* amorphous iron-cobalt-yttrium (37 at.% Fe, 36 at.% Co and 27 at.% Y): ML-DFT (r2SCAN) (remark: a learned potential made the glass; the modulus is about 15% above a fully relaxed glass's) Young's modulus 82 GPa
* rhombohedral BLi2 (space group R3m, #160), (01-12) slab: ML-r2SCAN+rVV10 work function 2.8 eV